crystal & symmetry & functional & bulk over shear modulus \\
\hline
CaY$_{5}$CuBS$_{7}$ & No. 156 & ML-r2SCAN+rVV10 & 1.73 \\